{"formula": "Ti-Zn-Bi compound Ti4ZnBi2", "sg": "#140", "xc": "ML-r2SCAN meta-GGA", "B0 [GPa]": 83}
{"formula": "S3SbV", "sg": "#148", "xc": "ML-HSE06+D3", "estimated band gap [eV]": 0.93}
{"formula": "Ta0.94B0.06Ox glass", "xc": "ML-r2SCAN with HSE06's shift", "remark": "a learned potential made the glass; this method failed a lab check", "estimated Tauc band gap [eV]": 4.68}
{"formula": "copper tin oxide Cu6Sn2O", "sg": "#139", "xc": "ML-r2SCAN meta-GGA", "heat of formation [eV/atom]": -0.11}
{"formula": "Ag2TeO3 (silver(I) tellurite)", "sg": "#14", "xc": "ML-r2SCAN meta-GGA", "effective hole mass [m0]": 3.3}
{"formula": "indium aluminum phosphide InAlP2", "sg": "#122", "case": "C_P center", "xc": "ML-r2SCAN with HSE06 band edges", "remark": "further charges may be stable", "(−/0) thermodynamic transition level above the valence band edge [eV]": 0.09}
{"formula": "Ba2La10Al3V12Sn3", "sg": "Pmm2", "xc": "ML-r2SCAN meta-GGA", "B0 [GPa]": 43.0}
{"formula": "Mg6Al3Pd7", "sg": "P63/mmc", "xc": "ML-r2SCAN meta-GGA", "estimated band gap [eV]": 0.00}